Task: estimate the ML-r2SCAN meta-GGA result for orthorhombic Mg2Al2O5 (Pnma, #62).
Answer: net magnetic moment μ 0.00 Bohr magnetons per atom

Task: estimate the ML-r2SCAN meta-GGA result for Hf3ZrSi4 (Pm).
Answer: imaginary part of the dielectric constant due to interband transitions at 0.75 eV 50

Q: What does ML-r2SCAN meta-GGA give for orthorhombic CaScNiZn (Amm2, #38)?
A: The K is 56 GPa.

Task: estimate the ML-r²SCAN+rVV10 result for monoclinic Y6SiTe3Se2 (C2/m, #12).
Answer: reflectance (λ = 450 nm) 26 %

Q: What does ML-r²SCAN+U give for Fe3Mn5O8 (R-3m)?
A: The net magnetic moment μ is 0.00 Bohr magnetons per atom.

Q: What does ML-r²SCAN+rVV10 give for Sb4Se3O3 (Pmc21)?
A: The speed of sound (longitudinal) is 3.1 km/s.

Q: What does ML-r2SCAN meta-GGA give for rhombohedral LuGa(NdO3)2 (R-3, #148)?
A: The electron mass parallel to the c-axis is 1.4 m0.

Task: estimate the ML-r2SCAN meta-GGA result for tetragonal CrNi2Sb (P4/mmm, #123).
Answer: imaginary part of the dielectric constant due to interband transitions at 5 eV 9